Y2PdAgGe4 (Amm2) | ML-r2SCAN meta-GGA | lowest unscreened intraband plasma energy over electric-field directions: 2.77 eV